Machine-learning estimates, not calculations

Q: What does surrogate r²SCAN+rVV10 give for C2/m TaTe2(20-1) on P63/mmc Mg(10-11)?
A: The interface separation energy is 0.92 J/m².

Q: What does surrogate r²SCAN+rVV10 give for the GaS (0001)/GaSb (100) interface?
A: The interface separation energy is 0.22 J/m².